K on the Ba site in BaAl₂O(BO₃)₂ (R32, no. 155) was studied in ML-DD-RSH-CAM (remark: further charges may be stable), where its transition level above valence band (0/-1) equals 2.55 eV. C on the Se site in BiRuSe (P2₁/c, no. 14) was studied in ML-r2SCAN with HSE06 band edges (remark: further charges may be stable), where its transition level above valence band (0/-1) equals 0.63 eV. The N self-interstitial in Sr₃WN₄ (P4̄2₁c, no. 114) was studied in ML-HSE06 (remark: further charges may be stable), where its transition level above valence band (0/-1) equals 1.99 eV. N on the S site in silicon disulfide (P2₁/c, no. 14) was studied in ML-HSE06 (remark: further charges may be stable), where its transition level above valence band (0/-1) equals 1.23 eV. A Nd-site vacancy in neodymium monosilicate (C2/c, no. 15) was studied in ML-r2SCAN with HSE06 band edges (remark: further charges may be stable; 4f levels left out), where its transition level above valence band (0/-1) equals 1.53 eV. Within ML-HSE06, Si on the P site in Sr₃P₁₄ (P2₁/c, no. 14) (remark: further charges may be stable) is found to have a transition level above valence band (0/-1) of 0.74 eV. Within ML-HSE06, Si on the Ga site in Ca₃Ga₂P₄ (C2/c, no. 15) (remark: further charges may be stable) is found to have a transition level above valence band (0/-1) of 1.55 eV. The Mo self-interstitial in K₃Zn₂CuMo₃S₄O₈ (P1̄, no. 2) was studied in ML-HSE06 (remark: further charges may be stable), where its transition level above valence band (0/-1) equals 1.98 eV. Li on the Mg site in Ca₅MgTe₆ (C2/m, no. 12) was studied in ML-DD-RSH-CAM (remark: further charges may be stable), where its transition level above valence band (0/-1) equals 0.04 eV. Co on the In site in InGa₂As₃ (Cc, no. 9) was studied in ML-DD-RSH-CAM (remark: further charges may be stable), where its transition level above valence band (0/-1) equals 0.06 eV. Within ML-r2SCAN+rVV10 with HSE06 band edges, Li on the Cd site in ordered Hg₀.₂₅Cd₀.₇₅Te (P4̄3m, no. 215) (remark: further charges may be stable) is found to have a transition level above valence band (0/-1) of 0.04 eV. Within ML-r2SCAN+rVV10 with HSE06 band edges, H vacancy in C12H18Ir2F6S2 (C2/c) (remark: further charges may be stable) is found to have a transition level above valence band (0/-1) of 2.96 eV. Within ML-HSE06, N on O's site in TiHfO4 (Cmmm) (remark: further charges may be stable) is found to have a transition level above valence band (0/-1) of 1.33 eV. Al on Ge's site in Ge2TeSe (R3m) was studied in ML-r2SCAN+rVV10 with HSE06 band edges (remark: further charges may be stable), where its transition level above valence band (0/-1) equals 0.04 eV. Within ML-r2SCAN with HSE06 band edges, C on the N site in Ba₂Si₅N₈ (Pmn2₁, no. 31) (remark: further charges may be stable) is found to have a transition level above valence band (0/-1) of 1.53 eV. Within ML-HSE06, Li on the Mg site in MgCaZnP₂ (Cmc2₁, no. 36) (remark: further charges may be stable) is found to have a transition level above valence band (0/-1) of 0.00 eV. Within ML-r2SCAN with HSE06 band edges, Dy on the Sn site in ordered BeSn₀.₅Ge₀.₅As₂ (I4̄, no. 82) (remark: further charges may be stable; 4f levels left out) is found to have a transition level above valence band (0/-1) of 0.02 eV. Within ML-r2SCAN+rVV10 with HSE06 band edges, Mg on In's site in InAl2Sb3 (Cc) (remark: further charges may be stable) is found to have a transition level above valence band (0/-1) of 0.02 eV. Li on Mg's site in LiMg2InTe4 (I-42m) was studied in ML-r2SCAN with HSE06 band edges (remark: further charges may be stable), where its transition level above valence band (0/-1) equals 0.52 eV. Within ML-HSE06, Si on the B site in boron thiophosphate (I222, no. 23) (remark: further charges may be stable) is found to have a transition level above valence band (0/-1) of 2.39 eV. Within ML-r2SCAN with HSE06 band edges, C on the O site in zinc diphosphate (C2/m, no. 12) (remark: further charges may be stable) is found to have a transition level above valence band (0/-1) of 2.27 eV. Si on the B site in NaPbB₅O₉ (P2₁/c, no. 14) was studied in ML-HSE06 (remark: further charges may be stable), where its transition level above valence band (0/-1) equals 4.69 eV. Co on B's site in Sr3(BO3)P (P63/mmc) was studied in ML-DD-RSH-CAM (remark: further charges may be stable), where its transition level above valence band (0/-1) equals 1.14 eV. Zr on the Y site in yttrium metaborate (Ibam, no. 72) was studied in ML-r2SCAN with HSE06 band edges (remark: further charges may be stable), where its transition level above valence band (0/-1) equals 6.29 eV. Te on the Sn site in Ba₂Sn (Pnma, no. 62) was studied in ML-DD-RSH-CAM (remark: further charges may be stable), where its transition level above valence band (0/-1) equals 0.53 eV. Mg on the Sb site in Ti₂FePtSb₂ (I4̄2d, no. 122) was studied in ML-r2SCAN with HSE06 band edges (remark: further charges may be stable), where its transition level above valence band (0/-1) equals 0.16 eV. Within ML-r2SCAN with HSE06 band edges, Mo on Zn's site in Zn3MoN4 (Pmn21) (remark: further charges may be stable) is found to have a transition level above valence band (0/-1) of 2.84 eV. Within ML-HSE06, interstitial H in strontium molybdate (P2₁/c, no. 14) (remark: further charges may be stable) is found to have a transition level above valence band (0/-1) of 5.01 eV. Ge on the Sb site in Ba₃La₂Sb₄ (R3, no. 146) was studied in ML-HSE06 (remark: further charges may be stable), where its transition level above valence band (0/-1) equals 0.20 eV. N on the S site in K₂ZnBi(SH)S₃ (P1̄, no. 2) was studied in ML-HSE06 (remark: further charges may be stable), where its transition level above valence band (0/-1) equals 1.25 eV. C on O's site in CaSc2TiO6 (R3) was studied in ML-r2SCAN with HSE06 band edges (remark: further charges may be stable), where its transition level above valence band (0/-1) equals 3.04 eV. Mg on the Al site in ordered AgAlTe₁.₅S₀.₅ (C2, no. 5) was studied in ML-r2SCAN+rVV10 with HSE06 band edges (remark: further charges may be stable), where its transition level above valence band (0/-1) equals 0.09 eV.